Properties predicted by machine learning (not first-principles results).

Calculations on glassy Hf$_{0.56}$La$_{0.36}$Ti$_{0.08}$O$_x$ with ML-DFT (r2SCAN) (remark: a learned potential made the glass) yield a DC dielectric constant of 21.7.

With ML-DFT (r2SCAN), we obtain for glassy Al$_{0.53}$Ba$_{0.42}$Si$_{0.05}$O$_x$ (remark: a learned potential made the glass) a DC dielectric constant of 11.3.

With ML-DFT (r2SCAN), we obtain for glassy In$_{0.66}$Si$_{0.23}$Zn$_{0.11}$O$_x$ (remark: a learned potential made the glass) a DC dielectric constant of 12.9.

Calculations on glassy indium zinc gallium oxide (In$_{0.44}$Zn$_{0.29}$Ga$_{0.27}$O$_{1.355}$) with ML-DFT (r2SCAN) (remark: a learned potential made the glass) yield a DC dielectric constant of 14.2.

Calculations on glassy Ga–Sb–Se (42 at.% Ga, 19 at.% Sb and 39 at.% Se) with ML-DFT (r2SCAN) (remark: a learned potential made the glass) yield a DC dielectric constant of 17.3.

With ML-DFT (r2SCAN), we obtain for glassy AlBiO$_x$ (Al:Bi = 50:50) (remark: a learned potential made the glass) a DC dielectric constant of 16.9.

Calculations on glassy zinc indium oxide (Zn$_{0.75}$In$_{0.25}$O$_{1.125}$) with ML-DFT (r2SCAN) (remark: a learned potential made the glass) yield a DC dielectric constant of 13.4.

Calculations on amorphous Si96Sr4 oxynitride with 48% N with ML-DFT (r2SCAN) (remark: a learned potential made the glass) yield a DC dielectric constant of 6.54.

With ML-DFT (r2SCAN), we obtain for glassy Hf$_{0.67}$Si$_{0.13}$Nb$_{0.1}$Sr$_{0.1}$O$_x$ (remark: a learned potential made the glass) a DC dielectric constant of 16.1.

Calculations on glassy La$_{0.5}$Ba$_{0.5}$O$_x$ with ML-DFT (r2SCAN) (remark: a learned potential made the glass) yield a DC dielectric constant of 20.4.

Calculations on glassy Ta$_{0.39}$Al$_{0.31}$Zr$_{0.3}$O$_x$ with ML-DFT (r2SCAN) (remark: a learned potential made the glass) yield a DC dielectric constant of 16.6.

Calculations on glassy Ge$_{0.59}$Si$_{0.23}$La$_{0.18}$O$_x$ with ML-DFT (r2SCAN) (remark: a learned potential made the glass) yield a DC dielectric constant of 8.8.

Calculations on glassy Te$_{0.49}$Ge$_{0.26}$Ti$_{0.21}$Nb$_{0.04}$O$_x$ with ML-DFT (r2SCAN) (remark: a learned potential made the glass) yield a DC dielectric constant of 17.4.

Calculations on glassy Si-Ba-Zn-O-N (cation ratio Si:Ba:Zn = 75:16:9, N/(N+O) = 0.71) with ML-DFT (r2SCAN) (remark: a learned potential made the glass) yield a DC dielectric constant of 9.8.

With ML-DFT (r2SCAN), we obtain for glassy La$_{0.49}$Nb$_{0.39}$Zr$_{0.12}$O$_x$ (remark: a learned potential made the glass) a DC dielectric constant of 23.1.

With ML-DFT (r2SCAN), we obtain for amorphous Si78Y11Ti11 oxide (remark: a learned potential made the glass) a DC dielectric constant of 5.76.